Rough figures, taken from calculations and perturbed at random.

For oxygen-vacancy-assisted migration of oxygen-site carbon in bixbyite Y2O3 (No. 206, neutral), approximate r2SCAN meta-GGA gives the barrier to long-range migration in three dimensions as about 2.8 eV.
As for an Ag3Si gate electrode on amorphous ZrO2 (remark: a learned potential made the glass), the rigid work of separation with approximate r2SCAN meta-GGA comes out at about 0.41 J/m².
The approximate r2SCAN (VASP, relaxed) prediction for the change in n-type Schottky barrier height of the In_Si defect with 2 Ge and 2 Si in its coordination shell at site 1 in plane 4 of the Si0.5Ge0.5/a-Ti0.50(Si,Ge)0.50 junction (wide sample 7) is about 0.2 eV.
Here the binding energy of the complex (positive means attraction) for (Ge_{Si}–Mg_{Si})^-1 formed from Ge_{Si}^0 + Mg_{Si}^-1 for the Mg_{Si}–Ge_{Si} center in β-Si3N4 (No. 176) is given by approximate r2SCAN meta-GGA as 0.29 eV.
The approximate PBE0 data give the (+3/+1) transition level above the valence band for a vacancy of O next to interstitial H in rutile GeO2 (P42/mnm) (remark: the atom fills the vacancy) as about 2.90 eV.
Approximate HSE06 + spin-orbit coupling puts the conduction band discontinuity ΔE_c (positive if higher in In0.625Ga0.375P) for the In0.625Al0.1875Ga0.1875P/InxGa1−xP (x = 0.625) interface, (001) orientation, at the in-plane lattice constant of In0.625Ga0.375P at 0.3 eV.
As for the Zr_{Hf}–Sc_{Hf} center in m-HfO2, the binding energy of the complex (positive means attraction) for (Sc_{Hf}–Zr_{Hf})^-1 formed from Sc_{Hf}^-1 + Zr_{Hf}^0 with approximate HSE06 hybrid DFT comes out at 0.3 eV.
[approximate HSE06 hybrid DFT] The metastable (0/-1) acceptor level below the conduction band for F_{O} in hexagonal La2O3 (remark: a level of F_O(0) may be missing) is about -0.15 eV.
Note on Se in place of As or P at the interface of In0.5Ga0.5As on InP(001) (1.43×10¹⁴ per cm²): ΔE_seg (InP bulk → interface) with approximate HSE06 hybrid DFT is -0.03 eV.
The approximate r2SCAN meta-GGA functional places the energy at the Ge site in bulk Si0.75Ge0.25 relative to the main interface site for S replacing Ge or Si at the interface between Si0.75Ge0.25 and the Si(110) substrate (1.19×10¹⁴ cm⁻²) (remark: the alloy is an ordered stand-in) at about -0.1 eV.
Based on approximate r2SCAN+rVV10 with HSE06 band edges, the valence band discontinuity ΔE_v (positive if higher in CaMg2Sb2) for P-3m1 CaMg2Sb2(0001) on R-3m Ba3Nb2O8(0001) is estimated at about 3.9 eV.
As for the O_{i}–Ge_{Si} center in alpha-quartz SiO2, the binding energy of the complex (positive means attraction) for neutral pair from neutral constituents with approximate HSE06 hybrid DFT comes out at 0.2 eV.
The approximate HSE06 hybrid DFT number for the maximum saddle-point energy of jumps in which the solute moves of Hf migration by the vacancy mechanism in Ga2O3 (C2/m, β-phase, on Ga's site, paired with a vacancy of Ga, charge -2) (remark: r2SCAN's barrier changed by -0.35 eV from the smaller supercell to the larger, so it may not be converged in the cell's size) is 2.25 eV.
Approximate r2SCAN (VASP, relaxed, k points: 4, spin orbit: False) puts the E_seg relative to the bulk for the In-for-Si substitution in layer 2 of a-Ni0.50(Si,Ge)0.50/Si0.5Ge0.5 interface sample 1 (site 2, NN: 2 Ge + 2 Si) at -0.72 eV.
